Estimates, from a fitted model

Columns: ML-estimated formation enthalpy [eV/at.]; ML-estimated characteristic Debye temperature [kelvin]
RbBrCl2 -1.22 131
SnPt2 -0.45 222
La3Sn4F25 -3.32 285
EuScTe3 -1.50 183
ScBi -0.89 220
Sc3Cu5 -0.24 345
K2PdBr6 -1.12 142
Hf0.9Ti0.1C0.87 -1.08 551
Er6Si4O17 -3.68 446
Y2AgF7 -3.72 356
MoS5 -0.39 205
Cs2PdI4 [#123] -1.14 92.5
HfAl1.13Zn1.87 -0.42 379
V2Mo3Pb2O16 -1.97 289
NiW4O9 -1.90 424
Si3Ru5 -0.48 430
K3TlS2 -1.05 175
LiBi2 -0.26 125
Sr2C2O2 -1.90 300
Cu0.9Na0.1I -0.43 156
HoO -3.12 361
DyGa4Ni2H19 -0.06 307
LiSe2 -0.66 247
AgGe 0.09 234